Learned estimates of DFT results for known or invented materials:

| compound | space group | system | theory | remark | result |
|---|---|---|---|---|---|
| ScCu contact on ZnO (10-10) | - | - | ML-r²SCAN | - | interface energy -4.46 J/m² |
| PbLu2O4 | No. 62 | - | ML-B3LYP | - | electronic permittivity 4.81 |
| Hf4Ga2Si3NiPd5 | No. 71 | - | ML-r²SCAN | - | shear modulus 84 GPa |
| Re (0001)/Li2CO3 (001) interface | - | - | ML-r²SCAN+rVV10 | this method failed a lab check | work of separation 0.46 J/m² |
| Tl3TaSe2S2 | No. 42 | (010) face, from the bulk band edges | ML-HSE | - | ionization potential 5.68 eV |
| InAs0.1875P0.8125/In0.3125Al0.6875As on InP(001) | - | - | ML-HSE06 with spin–orbit coupling | this method failed a lab check | hole barrier from the first layer into the second -0.04 eV |
| GaAsSb (Sb fraction 0.5)/In0.1875Al0.25Ga0.5625As0.3125Sb0.6875 interface, coherently strained to (110)-oriented InAs | - | - | ML-HSE06 with spin–orbit coupling | this method failed a lab check | hole barrier from the first layer into the second 0.07 eV |
| BeSb2 | P21/c | - | ML-r²SCAN | - | estimated band gap 0.62 eV |
| HoMg2Co12Rh2W2 | No. 35 | - | ML-r²SCAN | 4f levels left out | estimated band gap 0.00 eV |
| InGaAs (In fraction 0.9375)/In0.375Ga0.625As0.0625Sb0.9375 interface, coherently strained to (001)-oriented GaP0.1875Sb0.8125 | - | - | ML-HSE06 with spin–orbit coupling | this method failed a lab check | electron barrier from the first layer into the second 0.79 eV |
| Li2MnSnTe4 | No. 121 | - | ML-r²SCAN | - | shear modulus 10.4 GPa |
| Y2TiO5 | No. 63 | evaluated at temperature T = 300 K | ML-r²SCAN+U | - | isotopically pure lattice thermal conductivity 5.6 W/(m K) |